Surrogate-model predictions

| compound | method | remark | result |
|---|---|---|---|
| oP10-CrB4(100)/hexagonal LaSeF(10-12) interface | ML-estimated r²SCAN+rVV10 | this method failed a lab check: work of separation | separation work 2.46 J/m² |
| Fd-3m HfMo2(110) on I4/m Zr5Te4(100) | ML-estimated r²SCAN+rVV10 | - | separation work 2.07 J/m² |
| fcc Cu(111)/orthorhombic PtGe(011) interface | ML-estimated r²SCAN+rVV10 | - | separation work 2.37 J/m² |
| P63/mmc Cd(0001) on P42/mnm Ti2N(110) | ML-estimated r²SCAN+rVV10 | - | separation work 2.63 J/m² |
| hexagonal Ti2InN(10-10)/hexagonal Mo2GaC(10-12) interface | ML-estimated r²SCAN+rVV10 | - | separation work 3.3 J/m² |
| Pb(111) on ZrSi(111) (FeB structure) | ML-estimated r²SCAN+rVV10 | this method has passed no lab check, and failed one on pairs that react | ideal work of separation (W_sep) 1.41 J/m² |
| body-centered tetragonal In(001)/rhombohedral Al2O3(01-12) interface | ML-estimated r²SCAN+rVV10 | this method failed a lab check: work of separation | separation work 0.54 J/m² |
| tetragonal TiH2(101)/rhombohedral MgCN2(01-12) interface | ML-estimated r²SCAN+rVV10 | this method failed a lab check: work of separation | separation work 0.92 J/m² |
| cubic TiRu(111)/MAX-phase Ti2AlN(0001) interface | ML-estimated r²SCAN+rVV10 | - | separation work 4.78 J/m² |
| B2 TiTc(111)/tetragonal VNi3(112) interface | ML-estimated r²SCAN+rVV10 | - | separation work 4.46 J/m² |
| trigonal Co2AlSi2(0001)/tetragonal Sr2TiO4(001) interface | ML-estimated r²SCAN+rVV10 | this method failed a lab check: work of separation | separation work 1.2 J/m² |
| fcc Au(110)/tetragonal Nb4O5(100) interface | ML-estimated r²SCAN+rVV10 | - | separation work 2.86 J/m² |
| body-centered tetragonal In(101)/orthorhombic FeB(210) interface | ML-estimated r²SCAN+rVV10 | - | separation work 1.74 J/m² |
| interface between Cu3Au(111) and MoO2(010) (tugarinovite structure) | ML-estimated r²SCAN+rVV10 | this method has passed no lab check, and failed one on pairs that react | ideal work of separation (W_sep) 1.09 J/m² |
| cubic CoSi2(110)/cubic LuRh2(100) interface | ML-estimated r²SCAN+rVV10 | - | separation work 3.67 J/m² |
| cubic C(111)/α-Li3N(11-20) interface | ML-estimated r²SCAN+rVV10 | - | separation work 2.68 J/m² |
| B2 YAg(100)/cubic KMgF3(100) interface | ML-estimated r²SCAN+rVV10 | this method failed a lab check: work of separation | separation work 0.75 J/m² |
| cubic YbHg(111)/α-MoB(001) interface | ML-estimated r²SCAN+rVV10 | - | separation work 2.36 J/m² |
| P6222 NbGe2(10-11) on P4/nmm ZrS(001) | ML-estimated r²SCAN+rVV10 | - | separation work 1.05 J/m² |
| D022 NbGa3(101)/tetragonal Mo5Si3(101) interface | ML-estimated r²SCAN+rVV10 | - | separation work 3.92 J/m² |
| Fm-3m Pt(100) on P6/mmm YbSi2(11-20) | ML-estimated r²SCAN+rVV10 | - | separation work 4.25 J/m² |
| hexagonal Co(0001)/tetragonal SnO2(110) interface | ML-estimated r²SCAN+rVV10 | this method failed a lab check: work of separation | separation work 1.63 J/m² |
| Pm-3m Pd3Sn(110) on Cmc21 HfGeTe4(010) | ML-estimated r²SCAN+rVV10 | this method failed a lab check: work of separation | separation work 1.51 J/m² |
| Pnma PdSi(101) on I4/mmm Sr4P2O(001) | ML-estimated r²SCAN+rVV10 | this method failed a lab check: work of separation | separation work 1.27 J/m² |
| interface between Rh(001) and Ti-terminated CaTiO3(010) (orthorhombic perovskite structure) | ML-estimated r²SCAN+rVV10 | this method failed a lab check: a work of adhesion's change between two substrates | ideal work of separation (W_sep) 1.92 J/m² |
| R-3m B13C2(0001) on Pm-3m TiIr3(111) | ML-estimated r²SCAN+rVV10 | - | separation work 5.81 J/m² |
| cubic LaZn(111)/cubic YNiBi(100) interface | ML-estimated r²SCAN+rVV10 | this method failed a lab check: work of separation | separation work 1.91 J/m² |
| rhombohedral InSe(0001)/hexagonal MoSe2(0001) interface | ML-estimated r²SCAN+rVV10 | - | separation work 0.27 J/m² |
| orthorhombic BaPd(010)/stannite Cu2CdSnTe4(001) interface | ML-estimated r²SCAN+rVV10 | this method failed a lab check: work of separation | separation work 1.67 J/m² |
| WC-type MoP(0001)/bcc Cs(100) interface | ML-estimated r²SCAN+rVV10 | - | separation work 1.49 J/m² |
| interface between Pb(111) and MoSi2(110) (molybdenum disilicide structure) | ML-estimated r²SCAN+rVV10 | this method has passed no lab check, and failed one on pairs that react | ideal work of separation (W_sep) 1.45 J/m² |
| tetragonal TeO2(100)/scheelite-type HfGeO4(001) interface | ML-estimated r²SCAN+rVV10 | - | separation work 0.42 J/m² |